Surrogate-model predictions

diamond cubic Si, P substituting for Si next to the C_Si substitutional defect by ML-estimated HSE06 => charge-conserving binding energy for C_Si(0) + P_Si(+1) + e⁻ → C_Si–P_Si(0) -0.09 eV
wurtzite ZnO, one Br atom in place of a host O atom immediately neighbouring an extra Li atom between lattice sites by estimated HSE06 => binding energy for Br_O(+1) + Li_i(+1) → Br_O–Li_i(+2) -0.36 eV
α-Al2O3, complex of arsenic at an aluminum site and lithium substituting for aluminum by ML-HSE06 => binding energy (positive if they attract) (As_Al(+2) + Li_Al(-2) → As_Al–Li_Al(0)) 2.06 eV
β-Si3N4 [P63/m], complex of Hf on the Si site and Y substituting for Si by estimated HSE06 => binding energy associated with Hf_Si(-1) + Y_Si(-1) → Hf_Si–Y_Si(-2) -0.24 eV
alpha-quartz SiO2 [P3221], Al on the Si site paired with Fe substituting for Si by surrogate HSE06 => binding energy, neutral complex from neutral partners 1 eV
monoclinic HfO2, single Fe atom replacing Hf in the first coordination shell of one Sc atom in place of a host Hf atom by surrogate HSE06 => pair binding energy at total charge -1 0.14 eV
β-Ga2O3, interstitial Na atom in the first coordination shell of a single Se atom replacing O by ML-HSE06 => binding energy evaluated at the host's own trapped hole's level -1 eV
4H-SiC, F_Si-F_i complex by surrogate HSE06 => binding energy when E_F lies at the conduction band's bottom 1.62 eV